Machine-learning estimates, not calculations

cubic SrHg(100) grown on rhombohedral YI3(0001) by ML-estimated r2SCAN+rVV10 (remark: this method failed a lab check: work of separation) -> work of separation 0.4 J/m²
P63/mmc Cd(10-11) on Pnma Nb2C(011) by ML-estimated r2SCAN+rVV10 -> work of separation 2.4 J/m²
orthorhombic AuSn4(110) grown on cubic ScAl3(100) by ML-estimated r2SCAN+rVV10 -> work of separation 1.9 J/m²
Cd(0001) on Ca-ended CaZrO3(010) (orthorhombic perovskite structure) by ML-estimated r2SCAN+rVV10 (remark: this method failed a lab check: a work of adhesion's change between two substrates) -> work of separation 0.7 J/m²
Na(110) on BiOCl(001) (matlockite structure) by ML-estimated r2SCAN+rVV10 (remark: this method failed a lab check: a work of adhesion's change between two substrates) -> work of separation 0.6 J/m²
tetragonal Nb3Si2(100) grown on monoclinic ZrO2(11-1) by ML-estimated r2SCAN+rVV10 (remark: this method failed a lab check: work of separation) -> work of separation 2.1 J/m²
Pna21 CdP2(100) on Pmc21 AlInN2(010) [wurtzite (10-10)] by ML-estimated r2SCAN+rVV10 -> work of separation 1.7 J/m²
cubic ZnTe(111)B grown on rhombohedral La2GeI2(0001) by ML-estimated r2SCAN+rVV10 -> work of separation 0.2 J/m²